These calculated values have been blurred a little, so none is exact

formula & symmetry & system & method & remark & result \\
\hline
2H-molybdenum disulfide & P6_3/mmc, hexagonal & pair made of F at the S position and F at the S position & approximate HSE06 hybrid DFT & - & association energy (Fermi energy at mid-gap, isolated defects minus complex) -0.08 eV \\
germanium dioxide & P4_2/mnm, tetragonal & interstitial Ar (Ar_{i}) diffusion, rutile, q = 0 & approximate HSE06 hybrid DFT & - & Em along [0 0 1] 0.51 eV \\
monoclinic hafnium oxide & - & pair made of S at the O position and N at the O position & approximate HSE06 hybrid DFT & a level of N_O–S_O may be missing & (+/-) thermodynamic transition level above the valence band edge 3.08 eV \\
wurtzite GaN & P63mc & As on N's site next to Ca on Ga's site & approximate HSE06 hybrid DFT & As_N–Ca_Ga can rearrange into a lower defect & (0/-) thermodynamic transition level above the valence band edge 1.31 eV \\
2H-aluminum nitride & - & pair made of Ca at the Al position and Be at the Al position & approximate HSE06 hybrid DFT & the host may rearrange around Be_Al–Ca_Al(+2); the host may rearrange around Be_Al–Ca_Al(+1) & (2+/+) thermodynamic transition level above the valence band edge 0.03 eV \\
HfZrO4 & Pc & Ga on Hf's site next to Ta on Hf's site, an ordered alloy & approximate HSE06 hybrid DFT & - & association energy ((Ga_{Hf}–Ta_{Hf})[0] from Ga_{Hf}[-] + Ta_{Hf}[+], isolated defects minus complex) 0.41 eV \\
α-Al2O3 & R-3c & C on O's site next to a vacancy of O & approximate HSE06 hybrid DFT & the host may rearrange around C_O–v_O(+8); C_O–v_O(+8) may not be converged; C_O–v_O(+6) can rearrange into a lower defect; the host may rearrange around C_O–v_O(+6); C_O–v_O(+6) may not be converged & (8+/6+) thermodynamic transition level above the valence band edge 0.79 eV \\
ZB gallium arsenide & - & pair made of Sn at the Ga position and an As-on-Ga antisite & approximate HSE06 hybrid DFT & - & (+/0) thermodynamic transition level above the valence band edge 1.48 eV \\
monoclinic zirconia & - & pair made of a native O interstitial and a native O interstitial & approximate HSE06 hybrid DFT & - & association energy ((O_{i}–O_{i})[4-] from O_{i}[2-] + O_{i}[2-], isolated defects minus complex) -0.57 eV \\